{"compound": "(Mo,Li)Ox-inserted amorphous SiO2/HfO2 (inserted cations: 75% Mo, 25% Li)", "method": "ML-DFT (r2SCAN)", "remark": "a learned potential made the glass; this method failed a lab check; the HfO2 is largely crystalline", "threshold-voltage change (ΔVTH) [V]": -0.570}
{"compound": "Fe3Te", "space_group": "Pm-3m", "system": "Fe and Te on each other's sites, charge: 0", "method": "ML-DFT (r2SCAN)", "defect formation energy E_form of a closely spaced antisite pair [eV]": 2.28}